Predictions of a model fitted to DFT for possibly hypothetical materials

ML-DFT (PBEsol) run on TiZr5 [P-1], (101)-oriented surface finished: vacuum work function = 3.64 eV